Surrogate-model predictions

trigonal Co2AlSi2(0001)/cubic Li3Sb(100) interface | ML-r2SCAN+rVV10 (remark: this method failed a lab check: work of separation) | ideal work of separation (W_sep): 1.4 J m-2
Pm-3m SrMg(100) on Pmmn CuTe(001) | ML-r2SCAN+rVV10 | ideal work of separation (W_sep): 1.6 J m-2